# Values estimated by a neural network for possibly hypothetical materials (not calculations)

Compound & Symmetry & Method & Remark & Result \\
\hline
Ti$_{2}$O(0001) (P-3m1)/Sr$_{2}$Ge(001) (Pnma) interface & - & ML-r2SCAN+rVV10 with HSE06 band edges & this method failed a lab check & electron barrier height 0.39 eV \\
RbCe2S6 & Immm & ML-r2SCAN+rVV10 & - & estimated electronic band gap 0.00 eV \\